# Neural-network predictions (not simulated directly)

ML-r2SCAN+rVV10 predicts that In5TlRbI7 (P21212, #18) has a CBM effective mass of 0.4 m₀. ML-r2SCAN+U predicts that WNbCuO6 (P4mm, #99) has a CBM effective mass of 1.6 m₀. ML-DFT (r2SCAN) predicts that Co2Ge3O8 (C2/c, #15) has a CBM effective mass of 0.4 m₀. ML-DFT (r2SCAN) predicts that DyLiO2 (R-3m, #166) has a CBM effective mass of 0.7 m₀. ML-HSE06 with spin-orbit coupling where it matters, over all directions gives NbMgLaCaO6 (R3, #146) (carriers: electrons) a CBM effective mass of 2.6 m₀. ML-DFT (r2SCAN) predicts that La6CaGe2Se7S7 (C222, #21) has a CBM effective mass of 0.7 m₀. ML-r2SCAN+rVV10 predicts that GaKS2 (I-43m, #217) has a CBM effective mass of 0.3 m₀. ML-DFT (r2SCAN) gives SnIn2S4 (Fd-3m, #227) a CBM effective mass of 0.4 m₀. ML-r2SCAN+rVV10 gives C8H24PdN2S10Sn4 (I-4) a CBM effective mass of 1.7 m₀. ML-r2SCAN+rVV10 predicts that MgCd3Se4 (P-43m) has a CBM effective mass of 0.14 m₀. ML-r2SCAN+rVV10 gives NpHg2Rb3S6 (Pnma, #62) a CBM effective mass of 6 m₀. ML-r2SCAN+rVV10, without spin-orbit coupling, over all directions gives ZrLi2Cl6 (P-31m, #162) a CBM effective mass of 5 m₀. ML-DFT (r2SCAN) predicts that Eu5SiO4Br6 (C2/c) has a CBM effective mass of 0.5 m₀. ML-DFT (r2SCAN) gives FeMgNa2H6 (P-3m1, #164) a CBM effective mass of 0.9 m₀. ML-DFT (r2SCAN) gives NaSbO3 (R-3, #148) a CBM effective mass of 0.4 m₀. ML-r2SCAN+rVV10 gives DyCsGeI6 (P312, #149) a CBM effective mass of 2.4 m₀. ML-DFT (r2SCAN) predicts that In2PbSiS4 (I-42m) has a CBM effective mass of 0.4 m₀. ML-DFT (r2SCAN) gives RhBiNbLi7O10 (Cc, #9) a CBM effective mass of 1.6 m₀. ML-r2SCAN+rVV10 gives C17H14O6S (P-1, #2) a CBM effective mass of 7 m₀. ML-r2SCAN+U+rVV10 gives Ge2WF8 (P-1, #2) a CBM effective mass of 18 m₀. ML-DFT (r2SCAN) gives HfBe8Sn7As16 (I-4) a CBM effective mass of 0.5 m₀. ML-DFT (r2SCAN) gives AlZn2NaO4 (Pmn21, #31) a CBM effective mass of 0.3 m₀. ML-DFT (r2SCAN) gives Hf5Mg2O12 (P-1, #2) a CBM effective mass of 3 m₀. ML-DFT (r2SCAN) predicts that Hf3W2O12 (Pbcn) has a CBM effective mass of 1.5 m₀.